# ML estimates for possibly hypothetical materials (not simulated directly)

When the orthorhombic CrSBr (001)/kesterite Cu₂ZnSnS₄ (100) interface is calculated with ML-r2SCAN+rVV10 (remark: this method failed a lab check), the interface separation energy is 0.1 J m-2. When dilute-limit Nb incorporation in cubic Ta [Im3̄m] is calculated with ML-DFT (r2SCAN), the enthalpy of dissolution of the solute from its elemental form is 0.1 eV. When orthorhombic Ti₂SAl [Cmcm] is calculated with ML-DFT (r2SCAN), the estimated bandgap is 0.0 eV. We ran ML-DFT (r2SCAN) on a-SiO₂/(Ta,W)O_x/a-HfO₂ (interlayer with Ta:W = 50:50 and 10.9×10¹⁴ cations cm⁻²) (remark: a learned potential made the glass; this method failed a lab check; the HfO2 is largely crystalline) and found that its threshold voltage shift is -0.23 V.